| formula | functional | remark | tensile modulus [GPa] |
|---|---|---|---|
| non-crystalline SiBON (29.2 at.% Si, 7.3 at.% B, 52.1 at.% O and 11.4 at.% N) | ML-r2SCAN+rVV10 | a learned potential made the glass | 78 |
| non-crystalline AlBON (26.2 at.% Al, 18.2 at.% B, 34 at.% O and 21.7 at.% N) | ML-r2SCAN+rVV10 | a learned potential made the glass | 148 |